Formula	Symmetry	System	Functional	Remark	Result
amorphous Sc$_{0.8}$Ho$_{0.2}$O$_{1.09}$N$_{0.27}$ on an InSb substrate	-	-	ML-r2SCAN with hybrid band edges	a learned potential made the glass; this method failed a lab check; 4f levels left out	electron barrier height 2.81 eV
W(110) on CaMoO4(001) (scheelite structure)	-	-	ML-r2SCAN+rVV10 with HSE06 band edges	-	n-type SBH 0.67 eV
TiN(001) on Mo-ended Mo3Si(001) (A15 structure)	-	-	ML-r2SCAN+rVV10	this method failed a lab check	separation work 2.33 J m-2
rhombohedral Mo$_{3}$Mg$_{4}$Ti	R-3m	(01-18) slab	ML-GGA-PBEsol	-	E$_{vac}$ − E$_{F}$ 4.00 eV
tetragonal NiTaB$_{2}$	I4$_{1}$/amd	(101) slab	ML-RPBE	-	RPBE adsorption energy of H -0.65 eV
TiW2B2	P4/mbm	-	ML-r2SCAN, quasi-harmonic to first order	-	α$_{V}$/3 at room temperature (r2SCAN) 5.1 ppm/°C
amorphous Al$_{2}$O$_{3}$ covered by Zr$_{3}$Mg	-	-	ML-r²SCAN	a learned potential made the glass	ideal work of separation with unrelaxed surfaces 2.35 J m-2
amorphous HfO$_{2}$ covered by crystalline WFeN$_{2}$	-	-	ML-r²SCAN	a learned potential made the glass	ideal work of separation with unrelaxed surfaces 2.20 J m-2